In place of calculations or measurements, all entries below give a machine-learned model's estimate of what the named method would yield. Some random noise has been added.

This section concerns an interface holding F at a dose of 1.0e15 cm^-2 between Ta(110) and YTaO4(010) (remark: this method failed a lab check: a work of adhesion's change between two substrates), whose relaxed adhesion energy (work per area to split the interface, minimized over which surface keeps the impurity) in ML-r2SCAN+rVV10 is 1.0 J/m².
Going by ML-DFT-HSE06, the complex binding energy (isolated defects minus complex) for neutral defects for a Sn–Y defect pair (Sn$_{N}$–Y$_{N}$) in sinoite (disilicon dinitride oxide) should be 1.63 eV.
The work of separation (relaxed, with the impurity staying on whichever surface gives the lower energy) for Al(111) deposited over Mn at a dose of 5.7e14 cm^-2 on β-silicon nitride-structured Si3N4(10-10) (remark: this method failed its lab check), according to ML-r2SCAN+rVV10, is about 2.9 J/m².
The ML-DFT-r2SCAN value of the minimum segregation energy (interface minus semiconductor interior, at the most favourable site) for a single B atom replacing Si at the ErSi/SiGe(001) interface (remark: an idealized interface) is -0.1 eV.
Q: What is the ML-DFT-r2SCAN relaxed separation work (lower of the values for leaving the impurity on the film or on the substrate) for the Ag(111)/Ru-ended RuSi(111) stack with 2/3 ML of F between the layers (remark: not checked against measurements)? A: 1.0 J/m².
